Machine-learning estimates for real and hypothetical materials (not calculations).

P21/c Sr2B2O5(101) on F-43m BAs(110) / ML-r2SCAN+rVV10 with HSE06 band edges / valence-band offset (Sr2B2O5 minus BAs): -2.9 eV
F6SbSr (space group R-3) / ML-r2SCAN+U / hole effective mass: 11 mₑ
2L-SnCr2S4 (SG 160) / ML-r2SCAN+rVV10 (remark: this method failed a lab check) / W_sep: 0.40 J m⁻²
Os(0001) on V2O5(001) (shcherbinaite structure) / ML-r2SCAN+rVV10 (remark: this method failed a lab check) / ideal work of separation: 1.1 J m⁻²
TiFe5Ga7 (space group Imm2), (001) surface / ML-r²SCAN / CH3 adsorption energy using the regularized-restored SCAN (r²SCAN) functional: 0.4 eV
GdLaO12Te3 (space group C2/c) / ML-DD-r2SCANH with spin-orbit coupling / estimated band gap: 5.3 eV
CdC4As2H4Cl2 (space group C2/m), V_As center / ML-r2SCAN+rVV10 with HSE06 band edges (remark: further charges may be stable) / (-/0) level relative to the valence band maximum: 2.0 eV
a-Ga0.8Ti0.2O1.6–1L-MoSe2 interface / ML-r2SCAN with hybrid band edges (remark: a learned potential made the glass; this method failed a lab check) / conduction-band offset (Ga0.8Ti0.2O1.6 minus MoSe2): 0.4 eV
potassium niobate/bismuth scandate interface, coherently strained to (001)-oriented Ba0.5Pb0.5ZrO3 / an ML model of a dielectric-dependent hybrid + spin-orbit coupling (remark: this method failed a lab check) / conduction-band offset (BiScO3 minus KNbO3): 1.0 eV
Au7Cd7Nb2P32 (space group I222) / ML-HSE06 / estimated band gap: 0.2 eV
tetragonal molybdenum dioxide (101)/cubic germanium telluride (111) / ML-r2SCAN+rVV10 (remark: this method failed a lab check) / ideal work of separation: 0.9 J m⁻²
C7H8Br3Mo4ONb (space group P-1) / ML-r2SCAN+rVV10 / electron effective mass m*: 7 mₑ